{"compound": "C1 In1 Zr1(010)", "space_group": "C2/m", "method": "ML-DFT-r2SCAN", "vacuum work function [eV]": 3.81}
{"compound": "Cu2 Ni3 O5", "space_group": "C2221", "method": "ML-PBEsol+U", "high-frequency dielectric constant ε∞": 8.6}
{"compound": "Cs3K3Lu4Sn8O17", "space_group": "P-1", "method": "ML-r²SCAN+rVV10", "B0 [GPa]": 38.3}
{"compound": "Cl2 In1(010)", "space_group": "Pnna", "system": "from the bulk band edges", "method": "ML-DFT-HSE06", "VBM depth below vacuum [eV]": 7.27}
{"compound": "Hf2 O6 Zr1", "space_group": "Pca21", "method": "ML-DFT-r2SCAN", "estimated band gap Eg [eV]": 4.72}
{"compound": "ScRh on SiGe(001)", "method": "ML-DFT-r2SCAN", "energy per unit interface area [J/m^2]": 0.47}
{"compound": "Ba4SrMg3N4F4", "space_group": "P-1", "method": "ML-r²SCAN and r²SCAN+rVV10", "high-frequency dielectric constant ε∞": 4.42}
{"compound": "Nb3Au2 on ZnO(000-1)", "method": "ML-r²SCAN with HSE06 band edges", "remark": "this method failed a lab check", "n-type Schottky barrier [eV]": 0.29}